Estimates, from a fitted model

# ML-estimated volume per atom V₀ [Å³]; ML-estimated formation enthalpy per atom [eV atom⁻¹]
Mg1 O6 S1 Sr2, 11.6 -2.77
Bi0.4Sn0.6, 30 -0.05
Cu0.7Zn0.3Fe2S4, 17.0 -0.56
Cs2NaBi0.17Sb0.83Br6, 37 -1.46
CdGeAg2Se4, 26 -0.35
Ho1 O8 Se2 V1 (space group P21/m, monoclinic), 13.1 -2.01
Cs8 F1 H7 O3, 25 -1.11
K1 O3 Rb1 Zr1 (space group C2/c, monoclinic), 18.6 -2.79
Br1 Er1 La2 O4, 18.2 -3.65
Ba3SbBO3, 24 -2.50
Nb1 O8 Sc1 Se2, 13.7 -2.08
Ge1 Ho1 Rb1 S4 (space group P212121, orthorhombic), 26 -1.47
SmFe0.17AsSb0.83Br0.15O0.85 (space group P4/nmm, tetragonal), 21 -1.76
Pb1 S4 Tb2, 23 -1.81
Ge3 Mg3 O12 V2, 10.7 -2.51
F1 Ge3 Mg5, 18.6 -0.76
Co4 Cs1 La4 O28 Sm12 (space group P-43m, cubic), 14.1 -3.27
Fe1 Mg1 O17 P5 Si1, 12.2 -2.52
Br7 Pb2 Rh1, 30 -0.77
Al1 Gd1 Si2, 19.7 -0.53
Cs1 Ge5 O12 Rh1, 14.8 -1.85
Sr5Au3O9F, 15.2 -2.09
As1 C3 Cl2 N1 O3, 18.0 -0.54
TlC2O2V4H, 11.0 -1.01
In4 Ir2 Y5, 24 -0.74
Ho1 Li1, 26 0.02
H8C2IrS2Cl2O4, 13.1 -0.66
MgRh0.05Co1.95 (space group P63/mmc, hexagonal), 13.5 -0.06
N1 O3 Sr2 Ta1, 14.6 -2.78
Ba18 Ca3 Ga1 N21 W3, 21 -0.94
Cl2 Sb9, 31 -0.20
Ce7 O4 Se8 V1, 22 -2.63